Estimated by a model fitted to DFT

HfO2 (space group Pca21), Ni on Hf's site next to a vacancy of Hf | ML-predicted HSE06 hybrid DFT | association energy for Ni_Hf′ + v_Hf′ -> (Ni_Hf-v_Hf)′′ (energy released on pairing): 1.07 eV
4H-SiC (space group P63mc), Au on C's site next to interstitial Cr | estimated HSE06 hybrid DFT | association energy for Fermi level at the conduction band minimum (energy released on pairing): 1.68 eV